Surrogate-model predictions

* Fm3̄m ScN(100) grown on P4/nmm LaOF(001): ML-estimated r²SCAN+rVV10 work of separation 0.91 J/m²
* Cmcm SnSe(010) grown on Fm3̄m SrO(100): ML-estimated r²SCAN+rVV10 work of separation 0.44 J/m²
* P6₃/mmc Hf(101̄1) grown on I4/mcm W₅Si₃(100): ML-estimated r²SCAN+rVV10 work of separation 3.69 J/m²
* Pnma BaCO₃(100) grown on Pnma MgB₄(001): ML-estimated r²SCAN+rVV10 work of separation 0.97 J/m²
* Pnma SrCaSi(001) grown on F4̄3m BAs(110): ML-estimated r²SCAN+rVV10 work of separation 1.06 J/m²
* Pm3̄m YZn(111) grown on P4₂/nmc HgI₂(001): ML-estimated r²SCAN+rVV10 (remark: this method failed a lab check: work of separation) work of separation 2.15 J/m²
* Cmcm Hf3AlN(001) on Pnma K2SO4(100): ML-estimated r²SCAN+rVV10 (remark: this method failed a lab check: work of separation) work of separation 0.77 J/m²
* Cmcm ZrSi₂(021) grown on Pm3̄m TmMg(110): ML-estimated r²SCAN+rVV10 work of separation 2.93 J/m²
* Pm3̄n Nb₃Pt(110) grown on Fm3̄m ZrO₂(110): ML-estimated r²SCAN+rVV10 (remark: this method failed a lab check: work of separation) work of separation 2.85 J/m²
* R-3m Bi(01-12) on P-3m1 La2O3(0001): ML-estimated r²SCAN+rVV10 (remark: this method failed a lab check: work of separation) work of separation 0.41 J/m²
* Fm3̄m Be₂C(111) grown on R3̄ MgTiO₃(0001): ML-estimated r²SCAN+rVV10 work of separation 1.97 J/m²
* Fm3̄m Cu(100) grown on P6₃/mcm Ta₅N₆(101̄0): ML-estimated r²SCAN+rVV10 work of separation 3.6 J/m²
* P3̄m1 MgBr₂(0001) grown on I4₁/amd BaCu₂O₂(100): ML-estimated r²SCAN+rVV10 work of separation 0.31 J/m²
* R3̄m SrSn₂As₂(0001) grown on I4/mmm MoSi₂(101): ML-estimated r²SCAN+rVV10 work of separation 1.07 J/m²
* Cmcm CaAg(010) grown on P4₂/mnm IrO₂(101): ML-estimated r²SCAN+rVV10 work of separation 2.54 J/m²
* R-3m Bi4Se3(0001) on P63mc MoN(10-11): ML-estimated r²SCAN+rVV10 work of separation 1.54 J/m²
* TiAl(101) on Ti-ended Ti3AlC2(0001) (312 MAX structure): ML-estimated r²SCAN+rVV10 (remark: this method has passed no lab check, and failed one on pairs that react) work of separation 3.92 J/m²
* I4/mmm SrO₂(001) grown on Imma Zn₂SnO₄(010) [spinel (110)]: ML-estimated r²SCAN+rVV10 work of separation 0.89 J/m²
* P2₁/c Pd₇Se₂(001) grown on P6₃/mmc NiSb(101̄1): ML-estimated r²SCAN+rVV10 work of separation 2.52 J/m²
* P6₃/mmc Mg(101̄1) grown on P2₁/c La₂SiO₅(101̄): ML-estimated r²SCAN+rVV10 (remark: this method failed a lab check: work of separation) work of separation 0.93 J/m²
* P6/mmm AlB₂(101̄1) grown on Pnnm PtGe₂(110): ML-estimated r²SCAN+rVV10 work of separation 1.91 J/m²
* I4/mcm Hf₂Ge(211) grown on Fm3̄m Pt(100): ML-estimated r²SCAN+rVV10 work of separation 5.67 J/m²
* Pnma GeSe(001) grown on Fm3̄m Na₂O(110): ML-estimated r²SCAN+rVV10 work of separation 1.01 J/m²
* Pnma LaInO3(100) on Pnma LaYO3(100): ML-estimated r²SCAN+rVV10 work of separation 2.6 J/m²
* Pnma GeSe(100) grown on R3̄m Sr₂NI(101̄1): ML-estimated r²SCAN+rVV10 work of separation 0.33 J/m²
* Fm3̄m CoSi₂(111) grown on P4/mmm PdHg(110): ML-estimated r²SCAN+rVV10 work of separation 2.23 J/m²
* P63/mmc Ti3SiC2(0001) on P6322 Ni3N(0001): ML-estimated r²SCAN+rVV10 work of separation 5.71 J/m²
* Fm3̄m YH₂(111) grown on Fm3̄m Rb₂PbCl₆(111): ML-estimated r²SCAN+rVV10 (remark: this method failed a lab check: work of separation) work of separation 2.46 J/m²
* P6/mmm YCu₅(101̄0) grown on I4̄2m Zr₃GeO₈(101): ML-estimated r²SCAN+rVV10 (remark: this method failed a lab check: work of separation) work of separation 1.98 J/m²
* P4/nmm LiOH(001) grown on P2₁3 OsSi(100): ML-estimated r²SCAN+rVV10 work of separation 0.88 J/m²
* Pm-3m Pd3Sn(110) on Pnma NiSi(001): ML-estimated r²SCAN+rVV10 work of separation 3.63 J/m²
* Cmc21 MoP2(111) on P63/mcm Hf5Si3(10-11): ML-estimated r²SCAN+rVV10 work of separation 3.15 J/m²